Estimated by a model fitted to DFT

ML-r²SCAN+rVV10 predicts that TiSi2(001) [Cmcm] on a Zn3Mo2O9(101) [P21/m] substrate (remark: this method failed a lab check: work of separation) has a W_sep of 0.9 J/m^2. ML-r²SCAN+rVV10 predicts that KrF2(112) [I4/mmm] on a GeTe(100) [Fm-3m] substrate has a W_sep of 1.7 J/m^2. ML-r²SCAN+rVV10 gives P6/mmm YCu5(10-10) on Fm-3m SrCl2(110) (remark: this method failed a lab check: work of separation) a W_sep of 0.9 J/m^2. ML-r²SCAN+rVV10 predicts that W(110) [Im-3m] on a TiAl3(101) [I4/mmm] substrate has a W_sep of 4.2 J/m^2. ML-r²SCAN+rVV10 gives P6/mmm VB2(10-12) on P4/mbm YB4(100) a W_sep of 2.7 J/m^2. ML-r²SCAN+rVV10 predicts that Ru7B3(0001) [P63mc] on a Cr(111) [Im-3m] substrate has a W_sep of 5.2 J/m^2. ML-r²SCAN+rVV10 gives RbDyO2(10-14) [R-3m] on a CuGaS2(110) [I-42d] substrate a W_sep of 0.8 J/m^2. ML-r²SCAN+rVV10 gives FeCo(110) [Pm-3m] on a LaCuOSe(100) [P4/nmm] substrate (remark: this method failed a lab check: work of separation) a W_sep of 1.8 J/m^2. ML-r²SCAN+rVV10 predicts that Fe(110) deposited on Ta-terminated Ta2N(10−11) (ε-Fe2N type) (remark: this method has passed no lab check, and failed one on pairs that react) has a W_sep of 4.9 J/m^2. ML-r²SCAN+rVV10 predicts that IrGe(001) [Pnma] on a ZrN(100) [Fm-3m] substrate has a W_sep of 2.1 J/m^2. ML-r²SCAN+rVV10 gives PrMg(110) [Pm-3m] on a ScNi2(110) [Fd-3m] substrate a W_sep of 3 J/m^2. ML-r²SCAN+rVV10 gives Sb2S3(101) [Pnma] on a BaMoO4(112) [I41/a] substrate a W_sep of 0.4 J/m^2.